Approximate values from a learned model for possibly hypothetical materials (not first-principles results).

amorphous SiO2/HfO2 with an oxide layer of 50% Po and 50% Sm / ML-r²SCAN (remark: a learned potential made the glass; this method failed a lab check; the HfO2 is largely crystalline) / shift in threshold voltage: -0.759 V
orthorhombic TmRhC2 (Amm2, No. 38) / ML-r²SCAN, quasi-harmonic to first order / average linear CTE at 300 K (r2SCAN): 7.0 10⁻⁶/K
GaP0.875Sb0.125/In0.0625Al0.25Ga0.6875As heterojunction, pseudomorphic on Si0.25Ge0.75(001) / ML-HSE06 with spin–orbit coupling (remark: this method failed a lab check) / valence band offset of GaP0.875Sb0.125 with respect to In0.0625Al0.25Ga0.6875As: 0.01 eV
potassium magnesium fluoride (110) [Pm-3m]/beryllium fluoride (01-11) [P3_121], coincidence cell 2 / ML-r²SCAN+rVV10 (remark: this method failed a lab check) / work of separation (WoS): 1.15 J m⁻²
tetragonal Al2AsP (I-42d, No. 122) / ML-r²SCAN / average lattice thermal conductivity κL at 300 K without isotope scattering (Boltzmann transport equation, r2SCAN): 53 W/m-K
cubic germanium(IV) nitride (Fd-3m, No. 227), point defect Sb_Ge / ML-r²SCAN with HSE06 band edges (remark: further charges may be stable) / (0/-1) defect level above the top of the valence band: 3.33 eV
a-ZrO2 covered by largely disordered SrZr, with 7 interfacial O atoms per nm² / ML-r²SCAN (remark: a learned potential made the glass) / W_sep (unrelaxed): 3.58 J m⁻²
platinum, dilute Ni impurity / ML-r²SCAN / solution energy relative to the elemental solute: -0.39 eV